Estimates, from a fitted model

ML-estimated formation enthalpy [eV atom⁻¹]:
VIr2Ge | -0.38
Rh0.728Ir0.182Se2 | -0.46
Li2CuGe | -0.30
K2CuI4 | -1.10
Si3Ag2MoSe7S3 | -0.49
FeBrO | -1.25
TmVS3 | -1.71
orthorhombic NiAl2 (Pnnm, #58) | -0.48
Hf0.42Nb0.58C0.982 | -0.92
CrFe2Sn | 0.05
La3Fe5O12 | -2.56
LuS3 | -1.49
Na2Te4O | -0.64
Rb3Na(CrO4)2 | -2.07
Ca0.75Cd0.25F2 | -3.78
SbSe | -0.23